Estimates, from a fitted model

# ML-estimated elastic stiffness constant C44 [GPa]; ML-estimated formation enthalpy [eV/atom]
CsRbBr2 = 5.3 -2.07
MoNbTi = 48 -0.12
Ni54Mn23Ga23 (Fm-3m) = 100 -0.32
Mn7Nb6 = 90 -0.15
Ta7Rh6 = 90 -0.47
Ba0.9Ni0.1 = 5.9 -0.03
Ni23C6 = 80 0.02
Te3I19Br = 8 -0.09